titanium aluminide (101) in contact with silicon nitride (10−10) (α-silicon nitride type) by ML-r²SCAN+rVV10 with HSE06 band edges → Schottky barrier to the conduction band 3.47 eV
Ni2As (Fm-3m) by ML-r2SCAN meta-GGA → predicted electronic band gap 0.00 eV
Zr₁₁Zn₄Cu₄Bi₄Ir₂ (P2₁/m, no. 11) by ML-r2SCAN meta-GGA → predicted electronic band gap 0.00 eV
KRbBiAu (Pmn2₁, no. 31) by ML-r²SCAN+rVV10 → shear modulus of elasticity 7.7 GPa
Zn₄TeSe₃ (R3m, no. 160), point defect Li_Zn by ML-r²SCAN+rVV10 with HSE06 band edges (remark: further charges may be stable) → charge-state transition level (0/-1) referenced to the VBM 0.07 eV
In0.375Ga0.625Sb/AlSb on InP(001) by ML-HSE06 with spin–orbit coupling (remark: this method failed a lab check) → valence band offset ΔEv (positive if lower in AlSb) 0.60 eV
diamond(100)–VPt₃ interface by ML-r²SCAN with HSE06 band edges (remark: this method failed a lab check) → Schottky barrier to the conduction band 4.27 eV
GaAs₁₋ₓSbₓ (x = 0.0625)–silicon heterointerface (substrate: Ge(110)) by ML-HSE06 with spin–orbit coupling (remark: this method failed a lab check) → valence band offset ΔEv (positive if lower in Si) 0.18 eV
amorphous Zr62Al38 oxynitride with 59% N by ML-r²SCAN with HSE06's shift (remark: a learned potential made the glass; this method failed a lab check) → predicted band gap energy by the Tauc method 3.16 eV
MgAl₃GeN₅ (Pmn2₁, no. 31) by ML-r2SCAN meta-GGA → high-frequency dielectric constant ε∞ (r2SCAN) 4.38
GaSiBiSbTe6 (P21), interstitial H by an ML model of the study of a defect (r²SCAN+rVV10, against HSE06's band edges) (remark: further charges may be stable) → ΔHf of the defect at EF = E_VBM + Eg/2 in its most favorable growth limit 1.22 eV
F-43m GaP(110) on P21/c La2Si2O7(011) by ML-r²SCAN+rVV10 (remark: this method failed a lab check) → interfacial work of separation 0.75 J m⁻²
nickel phosphorus trisulfide (001) [C2/m] on a zinc fluoride (101) [P4₂/mnm] substrate by ML-r²SCAN+rVV10 with HSE06 band edges → valence band offset ΔEv (positive if lower in ZnF₂) 2.76 eV
β-Ga₂O₃(-201)–zirconium monosilicide interface by ML-r2SCAN meta-GGA → specific interface energy γi -2.28 J m⁻²
lanthanum gallate–silver niobate heterointerface (substrate: SrTiO₃(001)) by an ML model of a dielectric-dependent hybrid with spin–orbit coupling (remark: this method failed a lab check) → valence band offset ΔEv (positive if lower in AgNbO₃) -0.98 eV
silver antimonate–calcium stannate heterointerface (substrate: KTaO₃(001)) by an ML model of a dielectric-dependent hybrid with spin–orbit coupling (remark: this method failed a lab check) → conduction band offset ΔEc (positive if lower in AgSbO₃) 2.57 eV